- Ba2ZrS4(001) [I4/mmm] with a Hf2Si(101) [I4/mcm] overlayer: ML-r2SCAN+rVV10 with HSE06 band edges (remark: this method failed a lab check) n-type SBH -0.86 eV
- orthorhombic Y4ZrVNi27Ge3 (space group Pnma, no. 62): ML-r2SCAN compression modulus 173 GPa
- 1L PdSe2 on an Al(110) electrode: ML-r2SCAN+rVV10 with HSE06 band edges (remark: this method failed a lab check) n-type SBH 0.87 eV
- Na2TiO3 (space group C2/c), (001) surface, from the bulk band edges: ML-r2SCAN ionisation energy 5.22 eV
- rhombohedral Sr7Hf(BO3)6 (space group R-3, no. 148), Li_Sr, in the growth that favours it most: ML-r2SCAN with HSE06 band edges (remark: further charges may be stable) defect formation energy E^f for a mid-gap Fermi level 0.25 eV
- amorphous 74.2HfO2·25.8B2O3: ML-r2SCAN+rVV10 (remark: a learned potential made the glass) density ρ 6.93 g/cm³
- Fe(110) on Y2SiO5(001) (X2 oxyorthosilicate structure): ML-r2SCAN+rVV10 with HSE06 band edges n-type SBH 2.91 eV
- orthorhombic La3YCu2 (space group Pmc2_1, no. 26): ML-r2SCAN estimated E_gap 0.00 eV
- monoclinic Na2Sr3Li2Si2N6 (space group C2/m, no. 12): ML-r2SCANh estimated E_gap 3.12 eV
- hexagonal Co10Ge3Si3 (space group P-62m, no. 189): ML-r2SCAN enthalpy of formation -0.16 eV/atom
- amorphous Ge14As35Te23Se28: ML-r2SCAN+rVV10 (remark: a learned potential made the glass) per-atom formation energy 0.00 eV/atom
- Mo3Ge/InGaP2(001) interface: ML-r2SCAN specific interfacial energy 0.85 J m-2
- cubic MoGe (space group P2_13, no. 198), (100) slab: ML-r2SCAN work function φ 4.30 eV
- monoclinic Li4Ni3Co(PO4)4 (space group Pm, no. 6): ML-r2SCAN+U effective mass of a hole (m*_h) 11.4 m_e
- CsTaO2F2 (space group Amm2): ML-r2SCAN (remark: without LO-TO splitting) highest Γ-point phonon frequency 817 cm⁻¹
- Nd6MnCr4NiO18 (space group P63/mmc): ML-r2SCAN+U shear elastic modulus 89 GPa